Machine-learning estimates, not calculations

| Formula | System | Theory | E$_{bind}$ (energy released on pairing) for (B$_{Hf}$-Nb$_{Hf}$)$^{0}$ from B$_{Hf}^{-}$ + Nb$_{Hf}^{+}$ [eV] |
|---|---|---|---|
| monoclinic hafnium oxide | (B$_{Hf}$ + Nb$_{Hf}$) complex | ML-estimated hybrid DFT (HSE06) | 0.6 |